Surrogate-model predictions

surrogate r²SCAN run on GaP in F-43m, Hf migration by the interstitial mechanism, zinc-blende, charge +1 finished: migration barrier = 1.79 eV